These calculated values have been blurred a little, so none is exact

A complex of substitutional lanthanum on the hafnium sublattice and niobium in place of one hafnium atom in monoclinic HfO2 was studied in approximate HSE06, where its thermodynamic +2/+1 level above the valence band equals 0.2 eV.